Surrogate-model predictions

With surrogate r2SCAN+rVV10, we obtain for Co(0001) on top of NbB(010) (CrB type) (remark: this method has passed no lab check, and failed one on pairs that react) an interfacial work of separation of 4.4 J/m^2.
With surrogate r2SCAN+rVV10, we obtain for the hexagonal MoC(11-20)/rhombohedral RbHoSe2(10-14) interface (remark: this method failed a lab check: work of separation) an interfacial work of separation of 1.11 J/m^2.
With surrogate r2SCAN+rVV10, we obtain for the tetragonal TaP(103)/hexagonal Ta2GaC(0001) interface an interfacial work of separation of 4.24 J/m^2.
With surrogate r2SCAN+rVV10, we obtain for the orthorhombic CoB(210)/cubic ScSe(100) interface an interfacial work of separation of 2.38 J/m^2.
Calculations on the hexagonal BeO(11-20)/rhombohedral AgScO2(01-12) interface with surrogate r2SCAN+rVV10 yield an interfacial work of separation of 1.71 J/m^2.
Calculations on the C40 TaGe2(10-10)/orthorhombic FeP2(010) interface with surrogate r2SCAN+rVV10 (remark: this method failed a lab check: work of separation) yield an interfacial work of separation of 2.69 J/m^2.
With surrogate r2SCAN+rVV10, we obtain for Aea2 Si2CN4(100) on Fm-3m BaSe(100) an interfacial work of separation of 0.83 J/m^2.
With surrogate r2SCAN+rVV10, we obtain for the orthorhombic Sr3GeO(100)/SiO2(100) (P4_12_12) interface an interfacial work of separation of 3.23 J/m^2.
Calculations on the cubic RuAl(110)/orthorhombic CaTi2O4(021) interface with surrogate r2SCAN+rVV10 yield an interfacial work of separation of 3.4 J/m^2.
With surrogate r2SCAN+rVV10, we obtain for the hexagonal Mg(0001)/orthorhombic Y4C5(010) interface an interfacial work of separation of 1.7 J/m^2.
With surrogate r2SCAN+rVV10, we obtain for In(101) on top of HfO2(210) (polar orthorhombic hafnia structure) (remark: this method failed a lab check: a work of adhesion's change between two substrates) an interfacial work of separation of 0.78 J/m^2.
Calculations on Fd-3m MgCu2(100) on P-3m1 HfTe2(0001) with surrogate r2SCAN+rVV10 yield an interfacial work of separation of 0.96 J/m^2.
Calculations on Pd(001) on top of NiGe(111) (MnP type) with surrogate r2SCAN+rVV10 (remark: this method has passed no lab check, and failed one on pairs that react) yield an interfacial work of separation of 3.81 J/m^2.
With surrogate r2SCAN+rVV10, we obtain for the cubic NbC(100)/tetragonal HfH2(112) interface an interfacial work of separation of 2.93 J/m^2.
Calculations on the cubic VN(100)/δ-UO3(100) interface with surrogate r2SCAN+rVV10 (remark: this method failed a lab check: work of separation) yield an interfacial work of separation of 0.92 J/m^2.
With surrogate r2SCAN+rVV10, we obtain for the hexagonal SrAg5(0001)/hexagonal YB2(11-20) interface an interfacial work of separation of 2.13 J/m^2.
With surrogate r2SCAN+rVV10, we obtain for the rock-salt ThP(100)/CsCl-type TmTl(100) interface an interfacial work of separation of 1.93 J/m^2.
Calculations on the tetragonal ZrO2(100)/tetragonal AlInAs2(100) [zincblende (110)] interface with surrogate r2SCAN+rVV10 yield an interfacial work of separation of 1 J/m^2.
With surrogate r2SCAN+rVV10, we obtain for K(110) on MoO2(−101) (tugarinovite structure) (remark: this method has passed no lab check, and failed one on pairs that react) an interfacial work of separation of 1.36 J/m^2.
With surrogate r2SCAN+rVV10, we obtain for NiAl(110) on LaInO3(100) (orthorhombic perovskite structure) (remark: this method failed a lab check: a work of adhesion's change between two substrates) an interfacial work of separation of 1.67 J/m^2.
Calculations on the cubic Ho2O3(110)/monoclinic HfSe3(001) interface with surrogate r2SCAN+rVV10 yield an interfacial work of separation of 0.47 J/m^2.
Calculations on the rhombohedral Al2O3(0001)/hexagonal BaAgSb(0001) interface with surrogate r2SCAN+rVV10 yield an interfacial work of separation of 1.25 J/m^2.
With surrogate r2SCAN+rVV10, we obtain for the hexagonal Pt2Ge(10-11)/monoclinic NbAs2(20-1) interface an interfacial work of separation of 2.31 J/m^2.
Calculations on the tetragonal MoO2(001)/trigonal MgBe2N2(0001) interface with surrogate r2SCAN+rVV10 (remark: this method failed a lab check: work of separation) yield an interfacial work of separation of 1.52 J/m^2.